# Learned estimates of DFT results for known or invented materials (not calculations)

Calculations on LaTeBr (P4212) with ML-r²SCAN+rVV10 yield an elastic stiffness C13 of 34 GPa.
With ML-r²SCAN+rVV10, we obtain for SnNiZn2Se4 (#31) an elastic stiffness C13 of 40 GPa.
With ML-r²SCAN+rVV10, we obtain for Ac4Sb2O (#139) an elastic stiffness C13 of 34 GPa.
Calculations on V12Fe8Ir27 (P42mc) with ML-r²SCAN+U yield an elastic stiffness C13 of 214 GPa.
With ML-r²SCAN+rVV10, we obtain for Hg3Ga4In2O12 (#194) an elastic stiffness C13 of 106 GPa.
With ML-r2SCAN, we obtain for Ca2Ir2Ga (Immm) an elastic stiffness C13 of 60 GPa.
Calculations on Ca2Al5ZnGaCu4 (Cmcm) with ML-r2SCAN yield an elastic stiffness C13 of 53 GPa.
With ML-r²SCAN+rVV10, we obtain for Lu2Te2IBr (#4) an elastic stiffness C13 of 10 GPa.
With ML-r2SCAN, we obtain for Ti3ZrSr4O12 (#12) an elastic stiffness C13 of 109 GPa.
With ML-r2SCAN, we obtain for Rb3SmP2O8 (#11) an elastic stiffness C13 of 32 GPa.
With ML-r2SCAN, we obtain for Cu7Pt5 (#21) an elastic stiffness C13 of 160 GPa.
With ML-r²SCAN+rVV10, we obtain for BiAsO3 (#1) an elastic stiffness C13 of 22 GPa.
Calculations on Ga5CuCo6 (#71) with ML-r2SCAN yield an elastic stiffness C13 of 99 GPa.
With ML-r2SCAN, we obtain for Dy2CuTiO6 (Pnna) an elastic stiffness C13 of 116 GPa.
Calculations on ZnRh4La2Se3 (#115) with ML-r2SCAN yield an elastic stiffness C13 of 110 GPa.
With ML-r²SCAN+U, we obtain for Ti4Y3LaO12 (#6) an elastic stiffness C13 of 136 GPa.
Calculations on Co4Nb5SmLaB7 (#1) with ML-r2SCAN yield an elastic stiffness C13 of 118 GPa.
Calculations on Y2Pd2Bi (Pmmm) with ML-r2SCAN yield an elastic stiffness C13 of 66 GPa.
Calculations on ZnVLa (#62) with ML-r2SCAN yield an elastic stiffness C13 of 39 GPa.
With ML-r2SCAN, we obtain for Sc8SiSb5 (#82) an elastic stiffness C13 of 40 GPa.
With ML-r2SCAN, we obtain for ZnCo3 (#139) an elastic stiffness C13 of 158 GPa.
Calculations on Zr2Ti3Mn2Cr3Si8 (P1) with ML-r2SCAN yield an elastic stiffness C13 of 50 GPa.
Calculations on Nb2PdPt9 (P4/mmm) with ML-r2SCAN yield an elastic stiffness C13 of 208 GPa.
Calculations on MgPSeS2 (#12) with ML-r²SCAN+rVV10 yield an elastic stiffness C13 of 8 GPa.
Calculations on BeAg2I4 (#31) with ML-r²SCAN+rVV10 yield an elastic stiffness C13 of 16 GPa.
Calculations on Hf4P3 (R-3m) with ML-r²SCAN+rVV10 yield an elastic stiffness C13 of 107 GPa.
With ML-r2SCAN, we obtain for Ga11La (#141) an elastic stiffness C13 of 50 GPa.
With ML-r²SCAN+U, we obtain for Cr8Zn12O27 (#2) an elastic stiffness C13 of 118 GPa.
Calculations on Re2ScP6 (#14) with ML-r2SCAN yield an elastic stiffness C13 of 92 GPa.
With ML-r2SCAN, we obtain for Nb4As5Zn (#123) an elastic stiffness C13 of 94 GPa.
Calculations on C18H16AgLi2O16 (#2) with ML-r²SCAN+rVV10 yield an elastic stiffness C13 of 19 GPa.
Calculations on AuMn2Ta3SeS8 (#8) with ML-r²SCAN+rVV10 yield an elastic stiffness C13 of 30 GPa.